At the ML-r2SCAN+rVV10 level, R-3m NiBr2(0001) on I-42m Ag2BaGeS4(001) (remark: this method failed a lab check) shows an interface separation energy of 0.26 J m⁻².
According to ML-DFT-r2SCAN, the (10-14) surface of Ac6BiO12 (R-3) has a specific surface energy of 0.75 J m⁻².
According to ML-HSE06 with spin–orbit coupling, the AlAsSb (Sb fraction 0.5)/InGaSb (In fraction 0.125) interface on In0.8125Al0.1875P(001) (remark: this method failed a lab check) has a conduction-band edge of In0.125Ga0.875Sb above that of AlAs0.5Sb0.5 of -0.04 eV.
At the ML-DFT-r2SCAN level, La2In3Ga5 (P-4m2) shows a plasma energy of 4.19 eV.